Surrogate-model predictions for real and hypothetical materials (not first-principles results).

Q: What does ML-r2SCAN meta-GGA give for Ni₂Ge₃O₈ (No. 14) (remark: without LO-TO splitting)?
A: The highest phonon wavenumber at q = 0 (without LO–TO splitting) is 813 1/cm.

Task: estimate the ML-r²SCAN+rVV10 result for Cs₃Lu₂Cl₉ (No. 8) (remark: without LO-TO splitting).
Answer: highest phonon wavenumber at q = 0 (without LO–TO splitting) 298 1/cm